Approximate values from a learned model for possibly hypothetical materials (not simulated directly).

Within ML-DFT (r2SCAN), In₂Ag₃Ba₂ (Cmcm, orthorhombic) is found to have a unscreened plasma energy of free electrons of 2.9 eV.